Learned estimates of DFT results for real and hypothetical materials (not calculations)

At the ML-r²SCAN level, monoclinic Li3La4Mg21Si8 (space group P2_1/m) shows a reflectance at the dip of 54.5 %.
At the ML-r²SCAN level, tetragonal La2YRh9 (space group P4/mmm) shows a reflectance at the dip of 43.6 %.
According to ML-r²SCAN, tetragonal ScYGe (space group P4/nmm) has a reflectance at the dip of 42.2 %.
At the ML-r²SCAN level, CrCuAl2 (space group P4/mmm) shows a reflectance at the dip of 49.2 %.
At the ML-r²SCAN level, orthorhombic Sr5Ga2C3Ge (space group Imm2) shows a reflectance at the dip of 32.4 %.
According to ML-r²SCAN, orthorhombic CaYAg (space group Pnma) has a reflectance at the dip of 46.1 %.
At the ML-r²SCAN level, orthorhombic Sr2Ir2In (space group Immm) shows a reflectance at the dip of 42.2 %.
According to ML-r²SCAN, cubic SrNbAuGa2 (space group I-43m) has a reflectance at the dip of 41.8 %.
According to ML-r²SCAN, Ca2Au3AgIn4 (space group Cmm2) has a reflectance at the dip of 55.1 %.
At the ML-r²SCAN level, YMg (space group Pm-3m) shows a reflectance at the dip of 48.4 %.
According to ML-r²SCAN+rVV10, tetragonal Ba3Hg5Bi2P (space group I4mm) has a reflectance at the dip of 44.3 %.
At the ML-r²SCAN level, LaRuSn2 (space group Cmcm) shows a reflectance at the dip of 42.7 %.